Machine-learning estimates, not calculations

{"compound": "AlAs", "system": "Fe–Be complex (Fe_Al–Be_Al)", "method": "ML-estimated HSE06", "pair binding energy (energy released on pairing) for (Be_Al–Fe_Al)^{×} from Be_Al′ + Fe_Al^{•} [eV]": 0.33}